Approximate values from a learned model for possibly hypothetical materials (not calculations)

ML-r2SCAN meta-GGA gives the (110) surface of orthorhombic As2S2Te (Cmc2_1, orthorhombic) a surface energy of 0.1 J/m2.